# Output of a DFT surrogate (not calculations)

ZnS (zinc sulfide) [No. 216], S_i, in the growth that favours it most by ML-r2SCAN+rVV10 with HSE06 band edges (remark: further charges may be stable) -> defect formation energy with E_F halfway between the VBM and CBM 2.5 eV
Sr4Ti3O10 [I4/mmm], Sc on Ti's site by an ML model of the study of a defect (r2SCAN, against HSE06's band edges, with one trapped carrier's self-interaction removed) (remark: further charges may be stable) -> defect formation enthalpy at mid-gap E_F under the growth conditions most favourable to the defect 0.1 eV
AgCa2AlTe4 [No. 121], V_Ca, in the growth that favours it most by ML-r2SCAN+rVV10 with HSE06 band edges (remark: further charges may be stable) -> defect formation energy with E_F halfway between the VBM and CBM 0.3 eV
GeNb2O6 [No. 15], Cr_Nb by an ML model of the study of a defect (r2SCAN, against HSE06's band edges) (remark: further charges may be stable) -> defect formation enthalpy at mid-gap E_F under the growth conditions most favourable to the defect 0.7 eV
SrCa2In4O9 [No. 2], V_O, in the growth that favours it most by ML-r2SCAN with HSE06 band edges (remark: further charges may be stable) -> defect formation energy with E_F halfway between the VBM and CBM -0.3 eV
LaMoN3 [No. 15], V_N, in the growth that favours it most by ML-r2SCAN with HSE06 band edges (remark: further charges may be stable) -> defect formation energy with E_F halfway between the VBM and CBM 0.6 eV
HgAlSiSb3 [No. 20], V_Al, in the growth that favours it most by ML-r2SCAN with HSE06 band edges (remark: further charges may be stable) -> defect formation energy with E_F halfway between the VBM and CBM 1.5 eV
TiO2 (titanium dioxide) [No. 225], vanadium-on-titanium substitution, in the growth that favours it most by ML-r2SCAN with HSE06 band edges (remark: further charges may be stable) -> defect formation energy with E_F halfway between the VBM and CBM 0.0 eV
MgCd3S4 [No. 215], Li_Mg by an ML model of the study of a defect (r2SCAN+rVV10, against HSE06's band edges, with one trapped carrier's self-interaction removed) (remark: further charges may be stable) -> defect formation enthalpy at mid-gap E_F under the growth conditions most favourable to the defect 0.4 eV
Bi7Ta3O18 [P1], interstitial Ta, in the growth that favours it most by ML-r2SCAN with HSE06 band edges (remark: further charges may be stable) -> defect formation energy with E_F halfway between the VBM and CBM 2.0 eV
RbGaSiO4 [Pna21], Ga on Si's site, in the growth that favours it most by ML-r2SCAN with HSE06 band edges (remark: further charges may be stable) -> defect formation energy with E_F halfway between the VBM and CBM 0.8 eV
AlSiS3 [No. 36], V_Si, in the growth that favours it most by ML-r2SCAN+rVV10 with HSE06 band edges (remark: further charges may be stable) -> defect formation energy with E_F halfway between the VBM and CBM 1.6 eV